1. DyAuSn (F4̄3m): ML-r2SCAN largest piezoelectric energy harvesting (PEH) figure of merit 0.92 GPa
2. Ba3Ga4O9 (Cmm2): ML-r2SCAN largest piezoelectric energy harvesting (PEH) figure of merit 1.73 GPa
3. Cs₂Ag₂TiTe₄ (C222): ML-r2SCAN+rVV10 and r2SCAN largest piezoelectric energy harvesting (PEH) figure of merit 0.21 GPa
4. LiCoTe₂ (I4̄2d): ML-r2SCAN+rVV10 and r2SCAN largest piezoelectric energy harvesting (PEH) figure of merit 0.32 GPa
5. FeGa₃(BO₃)₄ (R32): ML-r2SCAN largest piezoelectric energy harvesting (PEH) figure of merit 2.24 GPa
6. Mg₃In₃Te₂As₃Se (Pmn2₁): ML-r2SCAN+rVV10 and r2SCAN largest piezoelectric energy harvesting (PEH) figure of merit 0.37 GPa
7. Ra₅Fe₄Se₁₁ (Pmn2₁): ML-r2SCAN+rVV10 and HSE06 largest piezoelectric energy harvesting (PEH) figure of merit 0.29 GPa
8. ordered Ba₀.₇₅Sr₂.₂₅TaO₆ (P3m1): ML-r2SCAN and HSE06 largest piezoelectric energy harvesting (PEH) figure of merit 0.64 GPa
9. ZnCuF4 (Cmc21): ML-r2SCAN and HSE06 largest piezoelectric energy harvesting (PEH) figure of merit 2.12 GPa
10. ordered Mg₀.₂₅Cd₀.₇₅O (I4̄2m): ML-r2SCAN+rVV10 and r2SCAN largest piezoelectric energy harvesting (PEH) figure of merit 15.00 GPa
11. Mg₂GeTiN₄ (Pmn2₁): ML-r2SCAN largest piezoelectric energy harvesting (PEH) figure of merit 16.18 GPa
12. Ba₃Fe₂Cu₂Te₃O₄ (P4̄m2): ML-r2SCAN and PBEsol+U largest piezoelectric energy harvesting (PEH) figure of merit 0.22 GPa
13. Pr2AlO3N (I4mm): ML-r2SCAN largest piezoelectric energy harvesting (PEH) figure of merit 4.71 GPa
14. niobium oxytribromide (P2₁2₁2₁): ML-r2SCAN largest piezoelectric energy harvesting (PEH) figure of merit 0.00 GPa
15. HgBeTe₂ (P4̄m2): ML-r2SCAN+rVV10 and r2SCAN largest piezoelectric energy harvesting (PEH) figure of merit 0.24 GPa
16. Bi₂MgSnO₆ (R3): ML-r2SCAN largest piezoelectric energy harvesting (PEH) figure of merit 44.45 GPa
17. MgZnGe2P4 (I-4): ML-r2SCAN largest piezoelectric energy harvesting (PEH) figure of merit 0.06 GPa
18. Ba₂CrS₄ (I4̄2m): ML-r2SCAN+rVV10 and r2SCAN largest piezoelectric energy harvesting (PEH) figure of merit 1.48 GPa
19. Sr₅Fe₄S₁₁ (Pmn2₁): ML-r2SCAN+rVV10 and HSE06 largest piezoelectric energy harvesting (PEH) figure of merit 0.32 GPa
20. LaY₃Ag₄Se₆S₂ (P4̄): ML-r2SCAN and PBEsol+U largest piezoelectric energy harvesting (PEH) figure of merit 0.42 GPa
21. ordered BaTe₀.₆Se₀.₄ (I4̄m2): ML-r2SCAN largest piezoelectric energy harvesting (PEH) figure of merit 0.06 GPa
22. ScS₃O₉ (Cc): ML-r2SCAN+U and HSE06 largest piezoelectric energy harvesting (PEH) figure of merit 0.41 GPa
23. CaRhTeO6 (P312): ML-r2SCAN and HSE06 largest piezoelectric energy harvesting (PEH) figure of merit 0.89 GPa
24. BaAg2SnTe2Se2 (C2): ML-r2SCAN+rVV10 and r2SCAN largest piezoelectric energy harvesting (PEH) figure of merit 1.55 GPa